Surrogate-model predictions

We ran estimated r2SCAN+rVV10 on monoclinic Ni5Ge3(100) deposited on orthorhombic YCuS2(100) (remark: this method failed a lab check: work of separation) and found that its work of separation (WoS) is 1.27 J m-2.

We ran estimated r2SCAN+rVV10 on tetragonal Hf3Ge(110) deposited on cubic NbIr3(110) and found that its work of separation (WoS) is 6.44 J m-2.

We ran estimated r2SCAN+rVV10 on tetragonal ZrH2(101) deposited on cubic TmMg(110) and found that its work of separation (WoS) is 2.11 J m-2.

When orthorhombic Bi2TeO6(110) deposited on monoclinic La2Si2O7(001) is calculated with estimated r2SCAN+rVV10, the work of separation (WoS) is 1.83 J m-2.

When Pm-3m PrCd(110) on P6/mmm NbB2(0001) is calculated with estimated r2SCAN+rVV10, the work of separation (WoS) is 3.31 J m-2.

We ran estimated r2SCAN+rVV10 on orthorhombic NiGe(101) deposited on cubic ZrO2(110) (remark: this method failed a lab check: work of separation) and found that its work of separation (WoS) is 1.39 J m-2.

We ran estimated r2SCAN+rVV10 on I4/mcm Co2B(101) on Fm-3m Cu(111) and found that its work of separation (WoS) is 3.47 J m-2.

We ran estimated r2SCAN+rVV10 on tetragonal In(110) deposited on tetragonal SrWO4(001) (remark: this method failed a lab check: work of separation) and found that its work of separation (WoS) is 0.38 J m-2.

We ran estimated r2SCAN+rVV10 on R-3m Sb2Te3(0001) on I4/mmm Ba4As2O(110) and found that its work of separation (WoS) is 0.43 J m-2.

We ran estimated r2SCAN+rVV10 on hexagonal NbSi2(10-10) deposited on hexagonal TaSi2(10-10) and found that its work of separation (WoS) is 4.62 J m-2.

When P-3m1 Ta2C(01-11) on Fm-3m PbS(100) is calculated with estimated r2SCAN+rVV10 (remark: this method failed a lab check: work of separation), the work of separation (WoS) is 1.98 J m-2.

We ran estimated r2SCAN+rVV10 on trigonal BaSb2O6(11-20) deposited on tetragonal RbN3(112) and found that its work of separation (WoS) is 0.72 J m-2.

When R-3m Sb2Te2Se(0001) on Pnma Cd2GeAs4(100) is calculated with estimated r2SCAN+rVV10, the work of separation (WoS) is 0.35 J m-2.

When orthorhombic IrGe(101) deposited on cubic ZrRh3(100) is calculated with estimated r2SCAN+rVV10, the work of separation (WoS) is 3.95 J m-2.

We ran estimated r2SCAN+rVV10 on Pm-3m BaNbO3(100) on Im-3m Cs(100) and found that its work of separation (WoS) is 0.43 J m-2.

We ran estimated r2SCAN+rVV10 on rhombohedral SrSn2As2(0001) deposited on cubic ThGe(100) and found that its work of separation (WoS) is 0.81 J m-2.

When cubic CoSi2(111) deposited on tetragonal Sr2TiO4(001) is calculated with estimated r2SCAN+rVV10 (remark: this method failed a lab check: work of separation), the work of separation (WoS) is 1.1 J m-2.

When Fd-3m YPt2(111) on P63/mmc Cd(0001) is calculated with estimated r2SCAN+rVV10, the work of separation (WoS) is 2.15 J m-2.

We ran estimated r2SCAN+rVV10 on cubic HoMg(100) deposited on tetragonal WO3(001) (remark: this method failed a lab check: work of separation) and found that its work of separation (WoS) is 4.47 J m-2.

We ran estimated r2SCAN+rVV10 on cubic NbN(100) deposited on tetragonal Pt2Si(112) and found that its work of separation (WoS) is 2.28 J m-2.

We ran estimated r2SCAN+rVV10 on Pm-3n W(100) on Pbcn CaNb2O6(010) (remark: this method failed a lab check: work of separation) and found that its work of separation (WoS) is 2.41 J m-2.

When Cu(111) deposited on TiC(110) is calculated with estimated r2SCAN+rVV10 (remark: this method has passed no lab check, and failed one on pairs that react), the interfacial cleavage energy is 3.57 J m-2.

When Fm-3m Rh(111) on P21/c LaVO4(010) is calculated with estimated r2SCAN+rVV10 (remark: this method failed a lab check: work of separation), the work of separation (WoS) is 0.88 J m-2.

When cubic PtP2(100) deposited on tetragonal AlGaAs2(001) [zincblende (100)] is calculated with estimated r2SCAN+rVV10, the work of separation (WoS) is 1.51 J m-2.